Estimates from a network trained on simulations for possibly hypothetical materials (not calculations).

ML-DFT (PBEsol) run on ThSiS4 in I-42d finished: shear modulus = 24 GPa
ML-DFT (r2SCAN) run on AlPd₄Ti in Cmmm finished: plasma frequency = 4.1 eV
ML-r2SCAN with HSE06 band edges run on O₁₃Re₂W₂ in C2, substitutional chromium on the rhenium site (remark: further charges may be stable) finished: transition level above valence band (+1/0) = 1.5 eV
ML-r2SCAN+rVV10 with HSE06 band edges run on Fd-3m MgAl2O4(100) on R-3m NaInSe2(10-14) finished: valence offset (film less substrate) = -2.6 eV
ML-r2SCAN+rVV10 run on elemental antimony in R3̄m, dilute Sn dopant finished: heat of solution from its element = 0.1 eV
ML-DFT (r2SCAN) run on Au₆Pb₂SSe₁₀ in Immm finished: phonon-limited resistivity at 300 K = 97 μΩ cm
ML-DFT (r2SCAN) run on Zr5GaCoIr3 in P6422 finished: energy of formation = -0.7 eV/atom
ML-DFT (r2SCAN) run on GeSc₂Tc₃ in P6₃/mmc finished: bulk modulus = 180 GPa
ML-r2SCAN with HSE06 band edges run on TiIr on InAlP2(001) (remark: this method failed a lab check) finished: electron barrier = 1.0 eV
an ML model of the study of adsorption in HSE06 (starting from r2SCAN's structures) run on BiMo₃Te in P2₁/m, (001) slab finished: adsorption energy of H by HSE06 = 0.0 eV
ML-DFT (r2SCAN) run on glassy Hf₀.₈₇Sc₀.₁₃O₁.₉₃₅ (remark: a learned potential made the glass) finished: static dielectric constant = 19
ML-r2SCAN+rVV10 run on Ga₄MgMnSbSe₁₂Tl₅ in P1̄ (remark: without LO-TO splitting) finished: top optical phonon = 284 cm-1
ML-r2SCAN+rVV10 run on glassy Te₀.₆₉Al₀.₃₁O₁.₈₄₅ (remark: a learned potential made the glass) finished: formation energy = -1.7 eV/atom
ML-r2SCAN+rVV10 run on InS₂ in Cmcm, (011) slab finished: surface energy = 0.3 J/m2
ML-r2SCAN, quasi-harmonic to first order run on Al₂₈AuFe₂₁In₄Rh₁₄ in Pmmm finished: mean linear thermal expansion at 300 K by r2SCAN = 10 10⁻⁶/K
ML-r2SCAN+rVV10 run on amorphous Cr47Ir27Ti26 oxynitride with 25% N (remark: a learned potential made the glass) finished: density = 5.7 g/cm³
ML-hybrid DFT (HSE06) run on CaIn₂P₂ in P6₃/mmc, substitutional gallium on the phosphorus site (remark: further charges may be stable) finished: transition level above valence band (0/-1) = 0.2 eV
ML-DFT (r2SCAN) run on film of VIr₃ on β-Ga₂O₃(001) finished: interface energy = 2.3 J/m²
ML-r2SCAN+rVV10 run on amorphous Co70Ge30 oxide (remark: a learned potential made the glass) finished: formation energy = -1.7 eV/atom
ML-DFT (r2SCAN) run on Co₂Cr₃Ge₆Ir₄La₂ in Fm3̄m, (111) slab finished: surface energy = 1.4 J/m2
ML-r2SCAN with HSE06 band edges run on silicon oxide phosphate in R3̄, substitutional molybdenum on the oxygen site (remark: further charges may be stable) finished: transition level above valence band (+1/0) = 3.7 eV
ML-r2SCAN with HSE06 band edges run on CaO₅Si₂ in C2/c, oxygen self-interstitial (remark: further charges may be stable) finished: transition level above valence band (0/-1) = 3.1 eV
ML-r2SCAN with HSE06 band edges run on MgCu2 on β-Ga2O3(001) (remark: this method failed a lab check) finished: electron barrier = 0.2 eV
an ML model of the study of adsorption in HSE06 (starting from r2SCAN's structures) run on Al₃Cd₃GaSb₄SrTe₄ in R3m, (011̄8) slab finished: adsorption energy of CO by HSE06 = -0.4 eV
ML-DFT (r2SCAN) run on CaMn₄Sb₁₂ in Im3̄ finished: energy of formation = -0.2 eV/atom
ML-r2SCAN+U run on Li₄Mn₃O₈ in C2/m finished: predicted band gap = 2.1 eV
ML-r2SCAN+rVV10 run on Ta(110) on SnO2-ended BaSnO3(001) (cubic perovskite structure) (remark: this method failed a lab check) finished: work of separation = 3.4 J/m²
ML-r2SCAN+rVV10 run on bilayer of TiMnTeO₆ (remark: this method failed a lab check) finished: work of separation = 0.45 J/m²
ML-r2SCAN+rVV10 with HSE06 band edges run on cubic CdS(110)/cubic MgIn₂S₄(100) finished: valence offset (film less substrate) = 0.6 eV
ML-hybrid DFT (HSE06) run on Cl₆H₁₀OW₁₀Zr in P1̄ finished: predicted band gap = 2.3 eV
ML-r2SCAN+rVV10 with HSE06 band edges run on P63mc ZnO(10-10) on F-43m GaAs(100) finished: valence offset (film less substrate) = -2.1 eV
ML-DFT (r2SCAN) run on Nb₂Ti₃V₅ in P4/nmm finished: predicted band gap = 0.0 eV